Calculated results with some random noise added

Formula, Space group, System, Method, Remark, "Pair binding energy ((Zr(Hf)-Li(i))⁻ formed from Zr(Hf)⁰ + Li(i)⁻, positive = bound) [eV]"
monoclinic HfO2, P21/c, Zr on Hf's site next to interstitial Li, approximate HSE06, some electrons of Zr_Hf–Li_i(-1) may be the host's own; some electrons of Li_i(-1) may be the host's own, -0.2